* Ti7IrO16 in #10, (111) surface: ML-RPBE adsorption energy of N by RPBE 1.6 eV
* La2Te10Pd9 in Pnnm, (100) surface: an ML model of the study of adsorption in HSE06 (starting from r2SCAN's structures) adsorption energy of H by HSE06 0.0 eV
* Sc6AsP3S2 in #12, (001) surface: ML-RPBE adsorption energy of H by RPBE 0.0 eV
* LaGa4 in Imma, (110) surface: ML-RPBE adsorption energy of O by RPBE -0.9 eV
* VTa2C in #194, (10-10) surface: an ML model of the study of adsorption in HSE06+D4 (starting from r2SCAN's structures) adsorption energy of H by HSE06+D4 -1.4 eV
* lanthanum(III) tungstate in #35, (010) surface: ML-RPBE adsorption energy of NH2 by RPBE 1.2 eV
* Ho2TaMn9 in P4/mmm, (113) surface: ML-RPBE adsorption energy of O by RPBE -2.3 eV
* CrTc9Sb19Te in Pm, (10-1) surface: ML-RPBE adsorption energy of H by RPBE -0.1 eV
* RhYSi in #62, (001) surface: ML-RPBE adsorption energy of N by RPBE -1.0 eV
* Co4V6GeP5 in #146, (01-12) surface: an ML model of the study of adsorption in HSE06+D4 (starting from r2SCAN's structures) adsorption energy of H by HSE06+D4 -1.0 eV
* RhW in #51, (001) surface: an ML model of the study of adsorption in HSE06 (starting from r2SCAN's structures) adsorption energy of H2O by HSE06 -0.4 eV
* TaNbSi4 in P6222, (11-22) surface: an ML model of the study of adsorption in HSE06 (starting from r2SCAN's structures) adsorption energy of H by HSE06 -0.4 eV
* Zn5AlZr in #123, (101) surface: ML-RPBE adsorption energy of C by RPBE 2.4 eV
* MgAuNb3 in #198, (110) surface: ML-RPBE adsorption energy of O by RPBE -2.3 eV
* Mo4VGe3 in #140, (213) surface: ML-r2SCAN adsorption energy of O by r2SCAN -1.7 eV
* AgMg2Ge2 in #127, (211) surface: ML-RPBE adsorption energy of H by RPBE 0.0 eV
* cadmium tin phosphide in #122, (110) surface: an ML model of the study of adsorption in HSE06+D4 (starting from r2SCAN+rVV10's structures) adsorption energy of H by HSE06+D4 -0.3 eV
* SnPd2Pt in #225, (110) surface: an ML model of the study of adsorption in HSE06+D4 (starting from r2SCAN's structures) adsorption energy of CO by HSE06+D4 -1.9 eV
* ordered Hf0.125Ti0.875N in #225, (100) surface: an ML model of the study of adsorption in HSE06+D4 (starting from r2SCAN's structures) adsorption energy of N by HSE06+D4 0.6 eV
* Pt2Cr in #194, (0001) surface: ML-RPBE adsorption energy of CO by RPBE -1.1 eV
* RuGdSi in #62, (101) surface: ML-RPBE adsorption energy of O by RPBE -1.6 eV
* Hf4ScN5 in #166, (10-110) surface: ML-r2SCAN adsorption energy of O by r2SCAN -1.6 eV
* Pt8Fe2Mo in #12, (20-1) surface: an ML model of the study of adsorption in HSE06 (starting from r2SCAN's structures) adsorption energy of H by HSE06 -0.6 eV
* Ga12Ru7Zr2 in #174, (21-31) surface: an ML model of the study of adsorption in HSE06 (starting from r2SCAN's structures) adsorption energy of NH3 by HSE06 -1.2 eV
* Pt3Hg2La in #63, (010) surface: ML-r2SCAN adsorption energy of O by r2SCAN 1.8 eV
* ordered CsSr0.5Ca0.5Bi in #115, (211) surface: ML-r2SCAN adsorption energy of CO by r2SCAN -0.6 eV
* FeMn7S8 in #8, (10-1) surface: ML-BEEF-vdW, on RPBE's structures adsorption energy of O by BEEF-vdW 0.7 eV
* Na21In2B6 in R-3m, (11-20) surface: an ML model of the study of adsorption in HSE06 (starting from r2SCAN's structures) adsorption energy of N by HSE06 0.0 eV
* Ti5Se8 in #12, (131) surface: ML-RPBE adsorption energy of H by RPBE 0.6 eV
* Y3ScRu4O14 in R-3m, (01-15) surface: ML-r2SCAN adsorption energy of H by r2SCAN -1.3 eV
* InZn2Tb2 in #65, (010) surface: ML-r2SCAN adsorption energy of F by r2SCAN -2.6 eV
* Pd2InTl in #122, (110) surface: an ML model of the study of adsorption in HSE06 (starting from r2SCAN's structures) adsorption energy of N by HSE06 2.1 eV